Learned estimates of DFT results for real and hypothetical materials:

Pb (001)/TiO₂ (101) (rutile type) by ML-r²SCAN+rVV10 (remark: this method failed a lab check) => ideal work of separation (W_sep) 0.45 J m-2